Properties predicted by machine learning for known or invented materials.

[an ML model of a learned potential] a-Ga–As–S (15 at.% Ga, 33 at.% As and 52 at.% S): specific mass = 3.37 g/cc
[an ML model of a learned potential] a-SrSiLaOx (Sr:Si:La = 43:43:14): specific mass = 4.01 g/cc
[an ML model of a learned potential] a-As–Sb–Se (23 at.% As, 10 at.% Sb and 67 at.% Se): specific mass = 4.50 g/cc
[an ML model of a learned potential] a-Si-Sr-O-N (cation ratio Si:Sr = 70:30, N/(N+O) = 0.2): specific mass = 3.17 g/cc